Estimated by a model fitted to DFT

[ML-r2SCAN+rVV10] rhombohedral KDyS2(0001) on a trigonal La2O3(01-11) substrate: work of separation = 0.37 J/m²
[ML-r2SCAN+rVV10] Cu3Au(111) on Y2Si2O7(110) (thortveitite structure) (remark: this method failed a lab check: a work of adhesion's change between two substrates): work of separation = 0.94 J/m²
[ML-r2SCAN+rVV10] orthorhombic Sr2Nb2O7(010) on a cubic CsCl(110) substrate: work of separation = 0.74 J/m²
[ML-r2SCAN+rVV10] Rh(111)/rock salt-structured HfN(110) stack (remark: this method has passed no lab check, and failed one on pairs that react): work of separation = 4.48 J/m²
[ML-r2SCAN+rVV10] cubic MgPd(111) on a cubic ScS(100) substrate: work of separation = 1.79 J/m²
[ML-r2SCAN+rVV10] In(101)/TiSi2(010) (C49 type) stack (remark: this method has passed no lab check, and failed one on pairs that react): work of separation = 1.63 J/m²
[ML-r2SCAN+rVV10] orthorhombic NiGe(101) on a spinel MgSc2S4(110) substrate (remark: this method failed a lab check: work of separation): work of separation = 1.15 J/m²
[ML-r2SCAN+rVV10] trigonal Ni2In3(10-10) on a cubic NbO(100) substrate: work of separation = 2.92 J/m²
[ML-r2SCAN+rVV10] Fd-3m Fe3O4(100) on Cmcm ZrSi2(010): work of separation = 2.5 J/m²
[ML-r2SCAN+rVV10] Fm-3m Ni(100) on P63/mmc Ti2AlN(10-10): work of separation = 3.01 J/m²
[ML-r2SCAN+rVV10] C15 ScNi2(110) on an orthorhombic Nb3B4(001) substrate: work of separation = 4.99 J/m²
[ML-r2SCAN+rVV10] I41/amd Mo2N(001) on Pm-3m HoTl(100): work of separation = 3.14 J/m²
[ML-r2SCAN+rVV10] Ni(001)/CuAl2-structured Ta2B(101) stack (remark: this method has passed no lab check, and failed one on pairs that react): work of separation = 4.96 J/m²
[ML-r2SCAN+rVV10] orthorhombic SiSe2(100) on a rhombohedral LiCoO2(10-14) substrate: work of separation = 0.32 J/m²
[ML-r2SCAN+rVV10] cubic Gd2O3(110) on an orthorhombic Rh2O3(010) substrate: work of separation = 2.07 J/m²
[ML-r2SCAN+rVV10] fcc Pd(110) on a scheelite-type HfGeO4(001) substrate (remark: this method failed a lab check: work of separation): work of separation = 1.08 J/m²
[ML-r2SCAN+rVV10] tetragonal Sn(100) on a cubic Ag2O(110) substrate (remark: this method failed a lab check: work of separation): work of separation = 1.82 J/m²
[ML-r2SCAN+rVV10] tetragonal YSi2(001) on an orthorhombic PdGe(011) substrate: work of separation = 1.83 J/m²
[ML-r2SCAN+rVV10] orthorhombic Ni3B(010) on a fcc Cu(100) substrate: work of separation = 4.21 J/m²
[ML-r2SCAN+rVV10] monoclinic MgWO4(11-1) on a hexagonal CdSe(10-10) substrate: work of separation = 0.42 J/m²
[ML-r2SCAN+rVV10] rhombohedral CdCN2(11-20) on a wurtz-stannite Cu2ZnSiS4(010) substrate: work of separation = 0.5 J/m²
[ML-r2SCAN+rVV10] bcc W(110) on a hexagonal ZrNi3(10-11) substrate: work of separation = 5.18 J/m²
[ML-r2SCAN+rVV10] P4/nmm InBi(102) on P3221 SiO2(10-10) (remark: this method failed a lab check: work of separation): work of separation = 1.6 J/m²
[ML-r2SCAN+rVV10] P-6m2 LiPd(10-10) on Fm-3m Rh(100): work of separation = 3.99 J/m²
[ML-r2SCAN+rVV10] cubic Ni3Ge(111) on an orthorhombic Hf3AlN(010) substrate: work of separation = 4.41 J/m²
[ML-r2SCAN+rVV10] fcc Co(110) on a Chevrel-phase Mo3Te4(10-11) substrate: work of separation = 1.64 J/m²
[ML-r2SCAN+rVV10] Pnma Ir2Si(001) on Pm-3m TlCl(100) (remark: this method failed a lab check: work of separation): work of separation = 0.95 J/m²
[ML-r2SCAN+rVV10] orthorhombic CaAg(001) on an orthorhombic Ru5Si3(110) substrate: work of separation = 2.76 J/m²
[ML-r2SCAN+rVV10] P63/mmc Tb(10-11) on P-3m1 Hf2N2S(0001) (remark: this method failed a lab check: work of separation): work of separation = 2.97 J/m²
[ML-r2SCAN+rVV10] hexagonal Be(0001) on a monoclinic Pd7Se2(001) substrate: work of separation = 3.13 J/m²
[ML-r2SCAN+rVV10] hcp Os(10-11) on a cubic BaMoO3(111) substrate: work of separation = 4.22 J/m²
[ML-r2SCAN+rVV10] Pd(111) on Ti-ended Ti5Si3(10−11) (Mn5Si3 structure) (remark: this method has passed no lab check, and failed one on pairs that react): work of separation = 4.63 J/m²